Surrogate-model predictions for known or invented materials.

ML-r2SCAN+U+rVV10 gives Ce1 I8 In4 Mn1 (space group P-1, triclinic) a hole effective mass mh* of 1.5 m_e.